Machine-learning estimates for materials that may not exist (not calculations):

When AlCrSe3 (Pnma) is calculated with ML-r2SCAN and PBEsol+U, the static dielectric constant κ is 10.1.